Calculated results with some random noise added

## bixbyite Sc2O3, single Si atom replacing Sc next to Si substituting for Sc
approximate HSE06 results
remark: the host may rearrange around Si_Sc–Si_Sc(+4)
binding energy (positive if they attract) (Si_Sc(+1) + Si_Sc(+1) + 2 h⁺ → Si_Sc–Si_Sc(+4)): 1.23 eV

## monoclinic HfO2, single Sr atom replacing Hf in the first coordination shell of Sc on the Hf sublattice
approximate HSE06 results
remark: the host may rearrange around Sc_Hf–Sr_Hf(0); the host may rearrange around Sc_Hf–Sr_Hf(-1)
ε(0/-1) measured down from the conduction band edge: 4.74 eV